Properties predicted by machine learning for possibly hypothetical materials

ML-r²SCAN predicts that a (211)-oriented InBeCdAgTe4 surface (space group I-4, No. 82) has a surface energy per unit area of 0.37 J/m^2.

ML-r2SCAN+rVV10 predicts that a (010)-oriented C10H13O11La surface (space group P-1, No. 2) has a surface energy per unit area of 0.29 J/m^2.